# Learned estimates of DFT results for real and hypothetical materials (not simulated directly)

We ran ML-r2SCAN with HSE06 band edges on Li on Mg's site in LaYMgO4 [P212121] (in the growth that favours it most) (remark: further charges may be stable) and found that its formation energy with Fermi level in mid gap is -0.43 eV.
We ran ML-r2SCAN+rVV10 on C$_{4}$H$_{3}$N$_{2}$O$_{3}$PZn [No. 14] and found that its predicted band gap is 3.61 eV.
We ran ML-HSE06 on CuMn3V2(PO4)6 [P1] and found that its predicted band gap is 1.74 eV.
When Ti$_{2}$AlN(0001) deposited on rhombohedral MoS$_{2}$(0001) is calculated with ML-r2SCAN+rVV10 with HSE06 band edges (remark: this method failed a lab check), the electron barrier is 0.63 eV.
When Re(10$\bar{1}$0)/Ca$_{3}$GeO(121) is calculated with ML-r2SCAN+rVV10 (remark: this method failed a lab check), the work of separation is 2.03 J/m².
When I41/amd In2S3(001) on P213 RuSi(110) is calculated with ML-r2SCAN+rVV10 (remark: this method failed a lab check), the work of separation is 1.39 J/m².
We ran ML-r2SCAN on Fe$_{4}$AgTePd$_{6}$Pt [No. 2] and found that its phonon-limited resistivity at 300 K is 17.4 μΩ cm.
We ran ML-GW (G0W0@r2SCAN) on Sr$_{2}$ZrSnO$_{6}$ [No. 14] and found that its predicted band gap is 6.56 eV.
We ran ML-r2SCAN on PbY2CO6 [R3] and found that its bulk modulus is 103 GPa.
When Sn(101) deposited on Y$_{2}$O$_{3}$(110) is calculated with ML-r2SCAN+rVV10 with HSE06 band edges (remark: this method failed a lab check), the electron barrier is 1.82 eV.
When the Zr$_{0.8}$Nb$_{0.2}$O$_{2.1}$/GaN interface is calculated with ML-r2SCAN with hybrid band edges (remark: a learned potential made the glass; this method failed a lab check), the electron barrier is 1.03 eV.
When a-S$_{0.33}$Ge$_{0.32}$Se$_{0.18}$Te$_{0.17}$ is calculated with ML-r2SCAN with HSE06's shift (remark: a learned potential made the glass; this method failed a lab check), the predicted Tauc gap is 1.22 eV.
We ran ML-r2SCAN on an isolated Sc impurity in molybdenum [No. 229] and found that its heat of solution from its element is -0.13 eV.
We ran ML-HSE06 on the ordered GeS$_{0.75}$Se$_{0.25}$ (010) surface [No. 13] (from the bulk band edges) and found that its ionization energy is 4.99 eV.
When Na$_{5}$Ca$_{4}$Sc$_{4}$InSe$_{8}$S$_{6}$ [No. 51] is calculated with ML-HSE06, the electronic permittivity is 5.47.
We ran ML-r2SCAN with HSE06's shift on a-Hf$_{0.56}$Ge$_{0.22}$Ta$_{0.22}$O$_{2.11}$ (remark: a learned potential made the glass; this method failed a lab check) and found that its predicted Tauc gap is 5.06 eV.
We ran ML-r2SCAN on Na3CuY4O8 [P1] and found that its formation energy is -2.89 eV per atom.
We ran ML-r2SCAN on Pb$_{2}$TmSbO$_{6}$ [No. 15] and found that its shear modulus is 65 GPa.
When a rhombohedral MoS$_{2}$(0001)/ZnSe(100) stack is calculated with ML-r2SCAN+rVV10 with HSE06 band edges, the valence offset (film less substrate) is -0.41 eV.
We ran ML-r2SCAN on Na4Ti2PoO9 [P2/m] and found that its shear modulus is 53 GPa.
When NiSi$_{2}$(111) deposited on Mg$_{2}$PN$_{3}$(100) is calculated with ML-r2SCAN+rVV10 with HSE06 band edges (remark: this method failed a lab check), the electron barrier is 2.66 eV.
We ran ML-r2SCAN on ZrSc$_{16}$NbIn$_{2}$Cu$_{8}$ [No. 26] and found that its bulk modulus is 81 GPa.
When K$_{4}$Cu$_{3}$F$_{10}$ [No. 139] is calculated with ML-r2SCAN, the predicted band gap is 0.00 eV.
We ran an ML model of a dielectric-dependent hybrid + spin-orbit coupling on the BaTiO$_{3}$–BiAlO$_{3}$ heterointerface (substrate: Ba$_{0.5}$Pb$_{0.5}$HfO$_{3}$(001)) (remark: this method failed a lab check) and found that its hole barrier from the first layer into the second is -0.21 eV.